Estimates, from a fitted model

At room temperature the ML-estimated bulk modulus of Ni2Mo3C0.7Te0.3 is approximately 300 GPa.

At room temperature the ML-estimated bulk modulus of AlI is approximately 19.6 GPa.